crystal & space group & functional & remark & result \\
\hline
CuSiP2 & I-42d, tetragonal & ML-r2SCAN meta-GGA & - & predicted band-gap energy 0.00 eV \\
single-layer MoTe2/Hf(0001) interface & - & ML-r²SCAN+rVV10 with HSE06 band edges & this method failed a lab check & Schottky barrier to the conduction band 0.61 eV \\
Y6Mn3Zn6SiO3 & P3m1, trigonal & ML-r²SCAN+rVV10 & - & ΔHf -1.26 eV/atom \\
orthorhombic KAuO2(010) covered by cubic V3Sn(100) & - & ML-r²SCAN+rVV10 with HSE06 band edges & this method failed a lab check & Schottky barrier to the conduction band 0.90 eV \\
C30H22N8O2 & C2/c, monoclinic & ML-r²SCAN+rVV10 & - & electron effective mass 6.4 m₀ \\
Ta3Zn on amorphous HfO2 & - & ML-r2SCAN meta-GGA & a learned potential made the glass; this method failed a lab check & effective work function (EWF) 3.77 eV \\
amorphous Si0.66Al0.2Sr0.14O0.808N0.635 & - & ML-r2SCAN meta-GGA & a learned potential made the glass & static dielectric constant 8.2 \\
amorphous SiO2/HfO2 with an oxide layer of 75% U and 25% W & - & ML-r2SCAN meta-GGA & a learned potential made the glass; this method failed a lab check; the HfO2 is largely crystalline & shift in threshold voltage -0.257 V \\